These calculated values have been blurred a little, so none is exact

At the approximate HSE06 level, a Ca–N defect pair (Ca_Hf–N_O) in baddeleyite-type HfO2 shows an E_b for (Ca_Hf-N_O)[0] from Ca_Hf[2-] + N_O[2+] (isolated defects minus complex) of 1.7 eV.